Machine-learning estimates, not calculations

[ML-r²SCAN+rVV10] Gd2BiO2 (001)/GeSe (100) (remark: this method failed a lab check: work of separation): W_sep = 1.8 J m⁻²
[ML-r²SCAN+rVV10] P6/mmm ZrB2(10-11) on Pm-3m ThTe(110): W_sep = 2.1 J m⁻²
[ML-r²SCAN+rVV10] Os (0001)/Zr-terminated SrZrO3 (101) (remark: this method failed a lab check: a work of adhesion's change between two substrates): W_sep = 1.6 J m⁻²
[ML-r²SCAN+rVV10] WP2 (010)/LaMg (100): W_sep = 3.2 J m⁻²
[ML-r²SCAN+rVV10] BaNiO3 (10-10)/BiTaO4 (010): W_sep = 1.3 J m⁻²
[ML-r²SCAN+rVV10] Rb2S3 (010)/Ca4Sb2O (001): W_sep = 0.4 J m⁻²
[ML-r²SCAN+rVV10] Sb (01-15)/KLaO2 (0001) (remark: this method failed a lab check: work of separation): W_sep = 0.3 J m⁻²
[ML-r²SCAN+rVV10] P63/mcm Ti5Si3(10-10) on Pm-3n Nb3Au(110): W_sep = 4.8 J m⁻²
[ML-r²SCAN+rVV10] Nb3Ge (110)/polar orthorhombic ZrO2 (110) (remark: this method failed a lab check: work of separation): W_sep = 2.5 J m⁻²
[ML-r²SCAN+rVV10] Pt3Ge (211)/Mg (0001): W_sep = 3.2 J m⁻²
[ML-r²SCAN+rVV10] Fe (110)/SnO2 (101) (remark: this method failed a lab check: a work of adhesion's change between two substrates): W_sep = 2.9 J m⁻²
[ML-r²SCAN+rVV10] Pm-3m SrMg(111) on P63mc MoN(11-20): W_sep = 2.6 J m⁻²